C17H17Co3 (space group #2) / ML-r2SCAN+rVV10 shifted to the HSE06 gap / RI (long-wavelength limit): 2.0
AlBr2Cl7In2NpSc (space group #2) / ML-r2SCAN+rVV10 shifted to the HSE06 gap / RI (long-wavelength limit): 2.0
CrCsO7P2 (space group #5) / ML-r2SCAN shifted to the HSE06 gap / RI (long-wavelength limit): 1.7
rubidium tetrafluoroaluminate (space group #15) / ML-r2SCAN shifted to the HSE06 gap / RI (long-wavelength limit): 1.40
Cl5GaNi (space group #15) / ML-r2SCAN+rVV10 shifted to the HSE06 gap / RI (long-wavelength limit): 1.8
β-magnesium sulphate / ML-r2SCAN shifted to the HSE06 gap / RI (long-wavelength limit): 1.59
Ba2LaO6Os (space group #225) / ML-r2SCAN shifted to the HSE06 gap / RI (long-wavelength limit): 2.2
CaP3O8 (space group Cm) / ML-r2SCAN+U shifted to the HSE06 gap / RI (long-wavelength limit): 1.58